Estimates for ideal, clean interfaces

compound & functional & remark & W_sep [J m⁻²] \\
\hline
Fd-3m SrPd2(100) on P63mc PbI2(0001) & ML-estimated r2SCAN+rVV10 & this method failed a lab check: work of separation & 0.75 \\
Pnma SrRuO3(100) on Fm-3m Ca(110) & ML-estimated r2SCAN+rVV10 & - & 3.64 \\
tetragonal V3B2 (201)/tetragonal AlGaAs2 (112) [zincblende (110)] interface & ML-estimated r2SCAN+rVV10 & this method failed a lab check: work of separation & 2.39 \\
Ni (001)/Na2O (110) & ML-estimated r2SCAN+rVV10 & this method failed a lab check: a work of adhesion's change between two substrates & 1.41 \\
La (001)/WO3 (010) & ML-estimated r2SCAN+rVV10 & this method failed a lab check: a work of adhesion's change between two substrates & 3.28 \\
hexagonal WN (10-10)/hexagonal TaB2 (10-11) interface & ML-estimated r2SCAN+rVV10 & - & 1.76 \\
tetragonal BaZrN2 (001)/hexagonal KSnAs (10-10) interface & ML-estimated r2SCAN+rVV10 & - & 0.95 \\
rhombohedral NaInSe2 (01-12)/c-BN (110) interface & ML-estimated r2SCAN+rVV10 & - & 0.26 \\
α-BiNbO4 (010)/tetragonal BaTiO3 (210) interface & ML-estimated r2SCAN+rVV10 & - & 0.85 \\
hexagonal Ti2AlC (0001)/cubic Si (111) interface & ML-estimated r2SCAN+rVV10 & this method failed a lab check: work of separation & 4.04 \\
hexagonal Ti (10-10)/cementite-type Cr3C (010) interface & ML-estimated r2SCAN+rVV10 & - & 5.8 \\
fcc Ni (111)/hexagonal Al5C3N (0001) interface & ML-estimated r2SCAN+rVV10 & this method failed a lab check: work of separation & 1.94 \\